Estimates for ideal, clean interfaces

When an orthorhombic Pd2B(110)/cubic CeO2(110) junction is calculated with ML-estimated r2SCAN+rVV10 (remark: this method failed a lab check: work of separation), the work of separation is 1.17 J/m².
When a tetragonal NbTe4(100)/monoclinic MoO2(010) junction is calculated with ML-estimated r2SCAN+rVV10, the work of separation is 0.41 J/m².
When a tetragonal TiAl(110)/orthorhombic Ru4Si3(001) junction is calculated with ML-estimated r2SCAN+rVV10, the work of separation is 4.07 J/m².
When P21/c Pd7Se2(001) on Fm-3m RbBr(100) is calculated with ML-estimated r2SCAN+rVV10 (remark: this method failed a lab check: work of separation), the work of separation is 0.42 J/m².
We ran ML-estimated r2SCAN+rVV10 on a rhombohedral Pt3Te4(0001)/ε-Ni3N(0001) junction and found that its work of separation is 2.12 J/m².
We ran ML-estimated r2SCAN+rVV10 on P-3m1 PdTe2(0001) on P63/mmc Zn(0001) and found that its work of separation is 0.78 J/m².
We ran ML-estimated r2SCAN+rVV10 on Sr(001) on Li2CO3(001) (zabuyelite structure) (remark: this method failed a lab check: a work of adhesion's change between two substrates) and found that its work of separation is 0.58 J/m².
We ran ML-estimated r2SCAN+rVV10 on a tetragonal NbAs(103)/rhombohedral Ti5Al2C3(0001) junction and found that its work of separation is 3.72 J/m².
When an orthorhombic V3B4(112)/γ-Ni(110) junction is calculated with ML-estimated r2SCAN+rVV10, the work of separation is 4.6 J/m².
We ran ML-estimated r2SCAN+rVV10 on a B2 YbIn(110)/cubic SrS(100) junction (remark: this method failed a lab check: work of separation) and found that its work of separation is 0.79 J/m².
When a cubic LaRu2(111)/cubic ZrRu(111) junction is calculated with ML-estimated r2SCAN+rVV10, the work of separation is 3.53 J/m².
When a cubic AlAs(110)/tetragonal SnO2(110) junction is calculated with ML-estimated r2SCAN+rVV10, the work of separation is 1.62 J/m².
We ran ML-estimated r2SCAN+rVV10 on a monoclinic TaSb2(001)/cubic SrMg(110) junction and found that its work of separation is 1.99 J/m².
We ran ML-estimated r2SCAN+rVV10 on a body-centered cubic W(110)/cubic TiN(100) junction and found that its work of separation is 2.58 J/m².
We ran ML-estimated r2SCAN+rVV10 on Cmcm TaB(001) on Fdd2 PdF4(010) (remark: this method failed a lab check: work of separation) and found that its work of separation is 6.2 J/m².
We ran ML-estimated r2SCAN+rVV10 on a film of V(110) on MgSiN2(100) (remark: this method failed its lab check) and found that its work of separation is 2.97 J/m².